Machine-learning estimates, not calculations

formula; space group; case; method; result
monoclinic HfO2; P21/c; complex of a single Mo atom replacing Hf and a single Fe atom replacing Hf at nearest-neighbour separation; ML-estimated HSE06; binding energy for Fe_Hf(-1) + Mo_Hf(0) → Fe_Hf–Mo_Hf(-1) 0.31 eV
w-AlN; -; nearest-neighbor pair of oxygen replacing a nitrogen atom and niobium on the aluminum site; ML-predicted HSE06; binding energy of the neutral pair 1.32 eV
baddeleyite (ZrO2); -; Fe on Zr's site next to Ge on Zr's site; ML-estimated HSE06; fixed-charge binding energy for Fe_Zr(-2) + Ge_Zr(-2) → Fe_Zr–Ge_Zr(-4) -0.46 eV
sapphire (Al2O3); -; extra Co atom between lattice sites and As substituting for O on neighbouring sites; ML-predicted HSE06; binding energy (positive if they attract) (As_O(+3) + Co_i(+2) → As_O–Co_i(+5)) -1.2 eV
HfZrO4; Pc; interstitial Cu atom with the O_i defect as its nearest neighbour, an ordered alloy; surrogate HSE06; reaction energy gain for Cu_i(+2) + O_i(+1) → Cu_i–O_i(+3) 0.07 eV